Machine-learning estimates, not calculations

Crystal & Space group & System & Method & Remark & Result \\
\hline
4H-SiC & - & complex of a Ga_C substitution and a Ni interstitial & surrogate HSE06 & shallow levels aren't counted & energy of the +2/+1 transition above the valence band top 0.19 eV \\
HfO2 & Pca21 & carbon replacing a hafnium atom next to a hydrogen atom at an interstitial site & ML-HSE06 & shallow levels aren't counted & -5/-6 charge-state transition energy above the VBM 6.08 eV \\
alpha-Al2O3 & - & Mn on Al's site next to interstitial H & surrogate HSE06 & shallow levels aren't counted & +3/+2 level relative to the VBM 0.33 eV \\